crystal  symmetry  system  theory  remark  result
CrSbS3  Pnma  -  ML-r²SCAN  -  estimated bandgap 1.19 eV
Tl2MnAs2S5  Cmce  -  ML-HSE  -  formation energy from the elements -0.46 eV atom⁻¹
Fm-3m SrF2(111) on Fm-3m Cs2PtCl6(100)  -  -  ML-r2SCAN+rVV10 with HSE06 band edges  -  valence band offset ΔE_v (positive if lower in Cs₂PtCl₆) -2.77 eV
monoclinic Au₄Hg₂BaO₉  No. 12  -  ML-r²SCAN  -  formation energy from the elements -0.63 eV atom⁻¹
orthorhombic Al₄Fe₅Mn  No. 47  -  ML-PBEsol + spin-orbit coupling  -  intrinsic resistivity at 300 K 56 μΩ·cm
trigonal BiSbPd₁₀C₆(0001) surface  No. 164  -  an ML model of the study of adsorption in HSE06 (starting from r2SCAN+rVV10's structures)  -  S adsorption energy (HSE06) -0.48 eV
cubic Mg₂₃La₆Si  No. 225  -  ML-r²SCAN  -  rigidity modulus 23.2 GPa
FrCs2Er2F9  C2  -  ML-r2SCAN and r2SCAN+rVV10  -  electronic part of the relative permittivity (ε_el) 2.25
tetragonal CdMgGeTe₄  No. 82  -  ML-r2SCAN+rVV10  -  rigidity modulus 14.6 GPa
amorphous germanium-silicon-tellurium (16 at.% Ge, 49 at.% Si and 35 at.% Te)  -  -  ML-r2SCAN with HSE06's shift  a learned potential made the glass; this method failed a lab check  estimated Tauc-plot optical bandgap 0.82 eV
V₃Pt contact to AlN (0001)  -  -  ML-r²SCAN  -  energy per unit interface area 2.45 J/m2
tetragonal Sc₅SbN₄(310) surface  No. 87  -  ML-r²SCAN  -  electron work function 3.15 eV
tetragonal ZnScAsO  No. 129  Sc vacancy, Δμ at the growth limit of lowest defect ΔH_f  ML-r2SCAN with HSE06 band edges  further charges may be stable  defect formation energy at mid-gap 1.23 eV
amorphous germanium-silicon-antimony-selenium-sulfur (16 at.% Ge, 22 at.% Si, 9 at.% Sb, 25 at.% Se and 28 at.% S)  -  -  ML-r2SCAN+D3  a learned potential made the glass  estimated gap without tail states 1.80 eV
crystalline Ta3W on amorphous ZrO2 with 4.5 O/nm² between them  -  -  ML-r²SCAN  a learned potential made the glass; this method failed a lab check  effective work function 3.84 eV
BaMg2Sb2  P-3m1  O on Sb's site  ML-r2SCAN+rVV10 with HSE06 band edges  further charges may be stable  (0/-) charge transition level above the VBM 1.25 eV